At the ML-r2SCAN+rVV10 level, a-Te0.54Hf0.46O2 (remark: a learned potential made the glass) shows a Young's modulus of 68 GPa.
According to ML-r2SCAN+rVV10, amorphous Ti84Al16 oxide (remark: a learned potential made the glass) has a Young's modulus of 130 GPa.